Formula, Symmetry, Case, Functional, Remark, Result
Ca₁₅LaO₄₈ScSe₁₅, "P1, no. 1", (1̄11)-oriented surface, ML-r2SCAN meta-GGA, -, surface energy 0.47 J/m²
CaZrₓSn₁₋ₓO₃ (x = 0.5)/KₓNa₁₋ₓSbO₃ (x = 0.5) heterojunction on a (001) LaScO₃ substrate, -, -, an ML model of a dielectric-dependent hybrid + spin-orbit coupling, this method failed a lab check, electron barrier from the first layer into the second -4.04 eV
Al₂BeO₄, "R3̄, no. 148", (0001)-oriented surface, ML-r2SCAN meta-GGA, -, surface energy 1.73 J/m²
RbSrLaTi2ReO9, P3c1, -, ML-r2SCAN+U, -, formation energy -3.02 eV per atom
RuFe3, P63/mmc, (10-11) surface, ML-r2SCAN meta-GGA, -, work function 4.32 eV
LaMnThBrO7, Imm2, -, ML-r2SCAN+U, -, formation energy -2.53 eV per atom
Ge₃OZr₅, "P6₃/mcm, no. 193", -, ML-r2SCAN meta-GGA, -, formation energy -1.36 eV per atom
film of I4̄ ZnAl₂Te₄(100) on C2/m Lu₂Si₂O₇(110), -, -, ML-r2SCAN+rVV10, this method failed a lab check, work of separation 0.22 J/m²
C₈H₂₁Cl₂NOPdS₂, "P1̄, no. 2", -, ML-r2SCAN+rVV10, -, hole mass 18.3 m_e
Au₂Ca₄SSe₃Te₄, "C2, no. 5", -, ML-r2SCAN+rVV10, -, formation energy -1.21 eV per atom
KLiS₅U₂, "I4/mcm, no. 140", "interstitial lithium, in the growth that favours it most", ML-r2SCAN+rVV10 with HSE06 band edges, further charges may be stable, formation energy with Fermi level in mid gap 0.36 eV
La₂O₆W, "Pnnm, no. 58", (001)-oriented surface, ML-r2SCAN meta-GGA, -, ionization energy 5.70 eV